Calculated results with some random noise added

| Crystal | Symmetry | System | Method | Remark | Result |
|---|---|---|---|---|---|
| InGaZnO4 | P2/m | complex of an extra H atom between lattice sites and an interstitial O atom at nearest-neighbour separation, an ordered alloy | approximate HSE06 | - | binding energy (positive if they attract) (H_i(+1) + O_i(0) → H_i–O_i(+1)) 0.25 eV |
| θ-Al2O3 | C2/m | O vacancy paired with interstitial H | approximate HSE06 | - | binding energy when E_F lies at the conduction band's bottom -0.02 eV |
| zinc-blende SiGe | - | O_i defect adjacent to the C_Si substitutional defect, an ordered alloy | approximate HSE06 | C_Si–O_i(0) can rearrange into a lower defect; C_Si(0) can rearrange into a lower defect | binding energy (positive if they attract) (C_Si(0) + O_i(0) → C_Si–O_i(0)) 0.36 eV |
| 4H-SiC | - | Be occupying one Si site and N at a site normally held by C on neighbouring sites | approximate HSE06 | - | binding energy associated with Be_Si(-2) + N_C(+1) → Be_Si–N_C(-1) 1.56 eV |
| quartz-type GeO2 | - | nearest-neighbour configuration of Hf at a site normally held by Ge and Hf on the Ge sublattice | approximate HSE06 | - | charge-conserving binding energy for Hf_Ge(0) + Hf_Ge(+1) → Hf_Ge–Hf_Ge(+1) 0.96 eV |
| HfZrO4 | Pc | one Ga atom in place of a host Hf atom next to a single N atom replacing O, an ordered alloy | approximate HSE06 | - | binding energy when E_F lies at mid-gap 0.26 eV |
| α-quartz SiO2 | P3221 | complex of Sn occupying one Si site and the Ge-on-Si substitution at nearest-neighbour separation | approximate HSE06 | - | binding energy with the Fermi level at the valence band's top 0 eV |
| HfO2 | Pca21 | one Si atom in place of a host Hf atom paired with Al occupying one Hf site at nearest-neighbour distance | approximate HSE06 | - | stabilization energy of the pair in Al_Hf(-1) + Si_Hf(-2) → Al_Hf–Si_Hf(-3) 0.3 eV |
| m-ZrO2 | - | Ge at a Zr site next to Y on the Zr site | approximate HSE06 | - | charge-conserving binding energy for Ge_Zr(+1) + Y_Zr(-1) → Ge_Zr–Y_Zr(0) 0.59 eV |
| zinc-blende BAs | - | As_B-As_B complex | approximate HSE06 | - | binding energy when E_F lies at the conduction band's bottom 0.36 eV |
| alpha-GaN | - | nearest-neighbour configuration of In on the Ga sublattice and one F atom in an interstitial position | approximate HSE06 | In_Ga–F_i can rearrange into a lower defect; F_i can rearrange into a lower defect | binding energy of the neutral pair 0.16 eV |
| zinc-blende GaAs | - | In on Ga's site next to In on Ga's site | approximate HSE06 | - | binding energy (positive if they attract) (In_Ga(0) + In_Ga(0) → In_Ga–In_Ga(0)) -0.32 eV |
| rock-salt MgO | - | Ga_Mg substitution paired with a vacant oxygen site | approximate HSE06 | - | binding energy associated with Ga_Mg(-1) + v_O(0) → Ga_Mg–v_O(-1) 0.48 eV |
| silicon | - | S_Si-Si_i pair | approximate HSE06 | S_Si–Si_i(0) has rearranged away from the named sites | binding energy when E_F lies at the valence band's top 1.55 eV |
| bixbyite In2O3 | - | Al_In-Zr_In pair | approximate HSE06 | - | pair binding energy at total charge +1 -0.09 eV |
| cubic Y2O3 | Ia-3 | Si on Y's site next to Zr on Y's site | approximate HSE06 | - | binding energy (Fermi level at mid-gap) 0.07 eV |
| Ge-I | - | nitrogen substituting for germanium paired with substitutional silicon on the germanium sublattice | approximate HSE06 | - | complex binding energy for total charge -1 0.63 eV |
| CuAu-type InGaAs2 | - | Te on As's site next to Zn on Ga's site, an ordered alloy | approximate HSE06 | - | binding energy of the pair in charge state 0 0.09 eV |
| zinc-blende ZnTe | - | vacancy of Te next to interstitial H | approximate HSE06 | v_Te–H_i can rearrange into a lower defect; v_Te can rearrange into a lower defect | stabilization energy of the pair in v_Te(0) + H_i(+1) → v_Te–H_i(+1) 1.85 eV |
| diamond (C) | - | nearest-neighbor pair of a carbon interstitial and substitutional arsenic on the carbon sublattice | approximate HSE06 | - | binding energy (positive if they attract) (As_C(+1) + C_i(+1) → As_C–C_i(+2)) 0.7 eV |
| monoclinic Ga2O3 | - | Fe at a Ga site next to an In_Ga substitution | approximate HSE06 | - | binding energy (attraction positive) for Fe_Ga(-1) + In_Ga(0) → Fe_Ga–In_Ga(-1) 0.08 eV |
| sinoite (Si2N2O) | - | vacancy on the O site paired with the Si vacancy | approximate HSE06 | the host may rearrange around v_Si(-2); v_Si can rearrange into a lower defect | binding energy (positive if they attract) (Fermi level at mid-gap) 3.12 eV |
| bulk 2H-MoS2 | - | single S vacancy as a nearest neighbour of substitutional P on the S site | approximate HSE06 | P_S–v_S(-3) has its parts in two layers | association energy for P_S(-1) + v_S(-2) → P_S–v_S(-3) 0.12 eV |
| cuprite Cu2O | - | nearest-neighbor pair of a V_O vacancy and Mg substituting for Cu | approximate HSE06 | Mg_Cu–v_O(+1) has rearranged away from the named sites | energy gain upon Mg_Cu(+1) + v_O(0) → Mg_Cu–v_O(+1) -0.21 eV |